ML-r2SCAN+rVV10 with HSE06 band edges predicts that ML Bi2Te3 supported on Co(0001) (remark: this method failed a lab check) has a barrier height ΦBn of -0.82 eV. ML-r2SCAN+rVV10 with HSE06 band edges predicts that ML antimonene supported on Os(10-10) (remark: this method failed a lab check) has a barrier height ΦBn of 1.01 eV. ML-r2SCAN+rVV10 with HSE06 band edges gives ML TiS3 supported on VS2 (remark: this method failed a lab check) a barrier height ΦBn of 0.80 eV. ML-r2SCAN+rVV10 with HSE06 band edges gives ML Bi2Te3 supported on Co(10-10) (remark: this method failed a lab check) a barrier height ΦBn of -0.70 eV. ML-r2SCAN+rVV10 with HSE06 band edges gives monolayer HfS2 on Td-WTe2 (remark: this method failed a lab check) a barrier height ΦBn of 0.24 eV. ML-r2SCAN+rVV10 with HSE06 band edges gives ML SnSe supported on As(01-12) (remark: this method failed a lab check) a barrier height ΦBn of 1.02 eV. ML-r2SCAN+rVV10 with HSE06 band edges predicts that ML InSe supported on Ag(110) (remark: this method failed a lab check) has a barrier height ΦBn of 0.10 eV. ML-r2SCAN+rVV10 with HSE06 band edges predicts that monolayer MoSSe (Se side down) on Td-MoTe2 (remark: this method failed a lab check) has a barrier height ΦBn of 1.07 eV. ML-r2SCAN+rVV10 with HSE06 band edges gives ML SnO supported on Pt3Sn(111) (remark: this method failed a lab check) a barrier height ΦBn of 1.53 eV. ML-r2SCAN+rVV10 with HSE06 band edges gives ML BiOCl supported on Ti(0001) (remark: this method failed a lab check) a barrier height ΦBn of 0.70 eV. ML-r2SCAN+rVV10 with HSE06 band edges predicts that monolayer SnS on CoSi2(110) (remark: this method failed a lab check) has a barrier height ΦBn of 1.10 eV. ML-r2SCAN+rVV10 with HSE06 band edges predicts that ML HfS2 supported on Ag(111) (remark: this method failed a lab check) has a barrier height ΦBn of 0.24 eV. ML-r2SCAN+rVV10 with HSE06 band edges gives ML GaS supported on NiSi2(110) (remark: this method failed a lab check) a barrier height ΦBn of 1.08 eV. ML-r2SCAN+rVV10 with HSE06 band edges gives ML HfSe2 supported on AuAl2(111) (remark: this method failed a lab check) a barrier height ΦBn of 0.21 eV. ML-r2SCAN+rVV10 with HSE06 band edges predicts that ML α-In2Se3 (tetrahedral In down) supported on Rh(111) (remark: this method failed a lab check) has a barrier height ΦBn of 0.47 eV. ML-r2SCAN+rVV10 with HSE06 band edges predicts that monolayer MoSSe (S side down) on Au(100) (remark: this method failed a lab check) has a barrier height ΦBn of 0.51 eV. ML-r2SCAN+rVV10 with HSE06 band edges gives ML phosphorene supported on graphite (remark: this method failed a lab check) a barrier height ΦBn of 0.74 eV. ML-r2SCAN+rVV10 with HSE06 band edges predicts that ML GaTe supported on CoSi2(111) (remark: this method failed a lab check) has a barrier height ΦBn of 1.27 eV. ML-r2SCAN+rVV10 with HSE06 band edges predicts that ML GaS supported on Os(10-10) (remark: this method failed a lab check) has a barrier height ΦBn of 0.90 eV. ML-r2SCAN+rVV10 with HSE06 band edges gives ML SnSe supported on VN(100) (remark: this method failed a lab check) a barrier height ΦBn of 0.40 eV. ML-r2SCAN+rVV10 with HSE06 band edges predicts that ML BiOBr supported on Fe(110) (remark: this method failed a lab check) has a barrier height ΦBn of -0.56 eV. ML-r2SCAN+rVV10 with HSE06 band edges gives ML MoSi2N4 supported on Al(111) (remark: this method failed a lab check) a barrier height ΦBn of 0.24 eV. ML-r2SCAN+rVV10 with HSE06 band edges gives monolayer GaTe on Pb(100) (remark: this method failed a lab check) a barrier height ΦBn of 0.49 eV. ML-r2SCAN+rVV10 with HSE06 band edges gives ML MoSe2 supported on Ti(10-11) (remark: this method failed a lab check) a barrier height ΦBn of 0.88 eV.